Estimates, from a fitted model

# ML-estimated E_g [eV]; ML-estimated thermal conductivity λ [W/(m K)]; ML-estimated volume per atom [Å³]
Ba0.4Sr0.6Cd2P2 1.36 2.6 24.3
Ti0.08Sn0.92O2 3.91 32 11.76
Al0.85Ga0.15As0.69Sb0.31 1.71 10 24.5
MnZn(CN2)2 3.61 4.4 12.54
Al0.5Ga0.5H3 4.20 5.3 10.40
Pd0.75Pb0.25S2 0.95 5.0 19.91
Mg2.76Sr0.24N2 3.03 5.8 12.52
InSb0.38P0.62 0.65 7.3 28.5
CeCrN3 0.98 10 11.59
Hf3Ba4Se10 1.05 0.70 28.9
Tl2ZnGeSe4 1.49 0.53 26.2
CsPbBr0.04Cl2.96 3.01 0.45 34.8
Na4Nb6Pd3S20 1.07 2.0 20.5
Y0.7Tb0.3AsO4 (No. 141) 5.63 7.8 13.23
Li7ZnBr3N2 2.90 1.7 16.18
Zr0.78Ti0.22MnO3 2.53 2.3 11.64
MoSe1.9S0.1 (No. 194) 1.51 24 19.93
LiErTe2 (R-3m) 1.90 1.5 28.2
Eu2CuSi2O8 2.73 4.6 12.98
BaSmCoS4 1.45 1.2 23.5
SnWSe4 (No. 194) 0.79 1.9 23.7
Sm0.1Tb0.9V2LaO8 3.39 4.9 14.19
SnIr2S5 1.21 7.9 18.23
Ga0.68In0.32As0.173Sb0.827 0.49 4.0 29.0
As0.9O0.1S2 2.29 2.0 24.2
Ba4Eu4Zn2.94Hg0.06PtSe15 1.45 0.79 27.7
Cs6Ho21Se34I 1.87 1.1 30.4
SrMgP3Br0.05N4.95O2 5.33 4.1 12.12
Ba2Zn0.2B2S4.7O0.5 3.50 1.1 23.5
NaPrBi2S6 1.07 0.66 24.1
Ba2Cu(ClO)2 2.08 2.6 20.1
FeCu0.1Ag0.9Se2 0.30 2.3 22.9